Output of a DFT surrogate

Compound  Method  Remark  Dens. [g cm⁻³]
amorphous 41.5Nb₂O₅–46.2GeO₂–12.3In₂O₃ (mol%)  ML-r2SCAN+rVV10  a learned potential made the glass  4.50
W₈₃Si₁₂Co₅ glass  ML-DFT (r2SCAN)  a learned potential made the glass  16.65
amorphous Ge₄₃In₂₈S₂₉  ML-r2SCAN+rVV10  a learned potential made the glass  5.06
amorphous 59.7ZrO₂–35.6HfO₂–4.7Y₂O₃ (mol%)  ML-r2SCAN+rVV10  a learned potential made the glass  6.85
amorphous Fe₄₅P₃₁B₂₄  ML-DFT (r2SCAN)  a learned potential made the glass  5.80
amorphous Y38N26Ta23Si13 oxide  ML-r2SCAN+rVV10  a learned potential made the glass  5.48
amorphous 71.8SiO₂–20.5B₂O₃–7.7P₂O₅ (mol%)  ML-r2SCAN+rVV10  a learned potential made the glass  2.14
amorphous 71La₂O₃–20Y₂O₃–9In₂O₃ (mol%)  ML-r2SCAN+rVV10  a learned potential made the glass  6.04
amorphous Sn₁₀As₆Se₄₂Te₄₂  ML-r2SCAN+rVV10  a learned potential made the glass  5.14
amorphous 94.2SiO₂–5.8Ta₂O₅ (mol%)  ML-r2SCAN+rVV10  a learned potential made the glass  2.80
amorphous 55.9ZrO₂–36.6TeO₂–7.5Y₂O₃ (mol%)  ML-r2SCAN+rVV10  a learned potential made the glass  5.36
Fe₆₇B₁₈Ta₁₀Zr₅ glass  ML-DFT (r2SCAN)  a learned potential made the glass  8.75
amorphous Ge₆₀Ga₁₅Te₂₅  ML-r2SCAN+rVV10  a learned potential made the glass  5.38
amorphous 62.8SiO₂–30.9ZrO₂–6.4B₂O₃ (mol%)  ML-r2SCAN+rVV10  a learned potential made the glass  3.02
amorphous 87TeO₂–13SrO (mol%)  ML-r2SCAN+rVV10  a learned potential made the glass  5.45
amorphous Mg59Ca41 oxynitride with 45% N  ML-r2SCAN+rVV10  a learned potential made the glass  2.78
amorphous B30Si24Ca24Al22 oxide  ML-r2SCAN+rVV10  a learned potential made the glass  2.55
amorphous Sn53Zn25W11Mg11 oxide  ML-r2SCAN+rVV10  a learned potential made the glass  6.25
amorphous Sb₃₅Ge₂₇Mg₂₁Te₁₇  ML-r2SCAN+rVV10  a learned potential made the glass  5.19
amorphous Al₂₅Se₇₅  ML-r2SCAN+rVV10  a learned potential made the glass  3.97
amorphous Hf₀.₅₆Si₀.₃₄Sc₀.₁O₀.₉₇₅N₀.₆₅  ML-r2SCAN+rVV10  a learned potential made the glass  7.09
amorphous In₃₇Si₂₃Se₄₀  ML-r2SCAN+rVV10  a learned potential made the glass  5.05
amorphous As5Ge6Sb6S83  ML-r2SCAN+rVV10  a learned potential made the glass  2.55
amorphous Y₀.₅₇Si₀.₄₃O₀.₉₄₉N₀.₅₁₁  ML-r2SCAN+rVV10  a learned potential made the glass  4.31